Estimates, from a fitted model

# ML-estimated highest Raman-active frequency [cm⁻¹]; ML-estimated melting temperature T_m [K]; ML-estimated volume per atom [Å³/atom]; ML-estimated Debye θ [kelvin]; ML-estimated bulk modulus B [GPa]
F4 Sn1 Tl1 = 500, 590, 17.48, 170, 24.7
Ba2PdSe3 = 210, 1500, 29.8, 200, 44.9
Cr23N6 = 650, 1700, 10.77, 560, 223
Co1 Mn1 P2 = 460, 1500, 11.91, 580, 165
Ba0.8Sr0.2O = 270, 2100, 20.2, 300, 78
Li3PSe4 (lithium tetraselenophosphate) (P-421c) = 480, 880, 21.9, 210, 27.1
Cr4 Ho1 Li1 O8 = 730, 2300, 10.38, 560, 184
Fe12 Ho2 P7 = 460, 1600, 12.55, 460, 166
Nd2Ge2O7 = 840, 1700, 13.26, 430, 133
C14 K10 N16 Pt3 = 2300, 650, 19.67, 210, 16.8
Rb2Co3O4 = 640, 1400, 16.41, 260, 52
CaIr0.49Pt0.51O3 = 680, 1700, 11.35, 390, 170
Rb2SnF6 (rubidium hexafluorostannate) (Fm-3m) = 570, 970, 17.25, 210, 21.7
Eu1 F21 In3 Mn3 Na3 = 560, 1100, 13.82, 320, 57
NiO1.9Se0.1 (Pa-3) = 700, 1400, 9.70, 520, 154
H2 Mg3 O10 Te3 = 1500, 1000, 12.97, 340, 48.6